Within ML-r²SCAN+rVV10, Hf10Zn3In6Te6As3 (C2/m) is found to have a predicted band gap of 0.00 eV.
Within ML-r²SCAN+rVV10 with HSE06 band edges, the cubic SrF₂(110)/monoclinic ScTaO₄(010) heterojunction is found to have a valence offset (film less substrate) of -2.30 eV.
Within ML-r²SCAN+rVV10, Cs3KCl4 (Cmmm) is found to have a predicted band gap of 5.39 eV.
Within ML-r²SCANh, Cr₈Pb₇PoO₃₂ (P1) is found to have an electronic permittivity of 4.49.